Output of a DFT surrogate for real and hypothetical materials (not simulated directly).

| Compound | Symmetry | System | Theory | Remark | Result |
|---|---|---|---|---|---|
| Zn2Be3Te5 | P21 | (100) surface, from the bulk band edges | ML-r2SCAN+rVV10 | - | ionization potential 5.4 eV |
| PdTeSe (0001) | #156 | - | ML-r²SCAN | - | surface energy 0.3 J/m² |
| Ag4Hf3Mg | #47 | - | ML-r²SCAN | - | predicted band gap 0.0 eV |
| Dy6TeO12 | R-3 | - | ML-r²SCAN | - | mean electron mass 0.7 electron masses |
| Ir3NiNa4Ge4 (141) | #6 | - | ML-r²SCAN | - | adsorption energy of CO by r2SCAN -2.5 eV |
| Sr7Sb3N2 | #139 | - | ML-r2SCAN+rVV10 | - | plasma frequency 1.6 eV |
| C12H14CdCl4N2 | P21/c | - | ML-r2SCAN+rVV10 | - | hole mass 5 m_e |
| Pd2AgCd | P-6m2 | neutral Cd vacancy, Cd-rich | ML-r²SCAN | - | defect formation energy 2.1 eV |
| AlAs/In0.625Al0.375As0.75Sb0.25 on InP(001) | - | - | ML-HSE06 with spin–orbit coupling | this method failed a lab check | electron barrier from the first layer into the second -0.2 eV |
| C7H7N3O2S (100) | #2 | from the bulk band edges | ML-r²SCAN | - | ionization potential 5.7 eV |
| Zr2PtZn16 | R3m | (0001) surface | ML-r²SCAN | - | work function 4.4 eV |
| amorphous Ti0.58Te0.22Nb0.16Ta0.04O2.1 | - | - | ML-r²SCAN | a learned potential made the glass | static dielectric constant 27 |
| amorphous S0.42Ge0.37Si0.16Sb0.05 | - | - | ML-HSE06 | a learned potential made the glass | predicted gap without tail states 1.9 eV |
| SnHf4AsN2 (10-12) | #187 | - | ML-r²SCAN | - | surface energy 1.5 J/m² |
| Cu2MnSiGeS6 | #5 | - | ML-r2SCAN+rVV10 | - | mean lattice thermal conductivity with one isotope of each element at 300 K by the Boltzmann equation in r2SCAN 5 W/(m K) |
| Li2PdGe | F-43m | (111) surface | ML-r²SCAN | - | work function 2.9 eV |
| Cd8Y8As8Se7S | #6 | - | ML-r2SCAN+rVV10 | - | shear modulus 31 GPa |
| Rh(100)–InSe monolayer interface | - | - | ML-r2SCAN+rVV10 with HSE06 band edges | this method failed a lab check | electron barrier 0.7 eV |
| Imm2 SrSi6N8(010) on I-4 Cu2ZnSnS4(001) | - | - | ML-r2SCAN+rVV10 with HSE06 band edges | - | valence offset (film less substrate) -1.2 eV |
| GaSb/Zn0.25Cd0.125Mg0.625Se (substrate: Zn0.125Cd0.875Se(001)) | - | - | ML-HSE06 with spin–orbit coupling | this method failed a lab check | hole barrier from the first layer into the second 2.0 eV |
| Li6RbCsSi8O20 (40-1) | #12 | - | ML-r2SCAN+rVV10 | - | ionization potential 5.5 eV |
| Al | #194 | single iron impurity atom | ML-r²SCAN | - | heat of solution from its element -0.3 eV |
| NbC(100)–SnS2 monolayer interface | - | - | ML-r2SCAN+rVV10 with HSE06 band edges | this method failed a lab check | electron barrier 0.1 eV |
| Fm-3m KF(100) on P4mm BaTiO3(100) | - | - | ML-r2SCAN+rVV10 with HSE06 band edges | - | valence offset (film less substrate) -2.9 eV |